Machine-learning estimates, not calculations

Crystal  Method  Remark  Work of separation [J/m²]
tetragonal CdSnAs₂ (100) with a cubic SrHg (100) overlayer  ML-predicted r²SCAN+rVV10  this method failed a lab check: work of separation  1.5
orthorhombic Ba₂ZnSb₂ (010) with an orthorhombic NiSi (001) overlayer  ML-predicted r²SCAN+rVV10  this method failed a lab check: work of separation  1.3
rock-salt ThSe (100) with a C15 YRh₂ (110) overlayer  ML-predicted r²SCAN+rVV10  -  2.82
orthorhombic GeAsSe (001) with a rhombohedral B (01-12) overlayer  ML-predicted r²SCAN+rVV10  -  1.95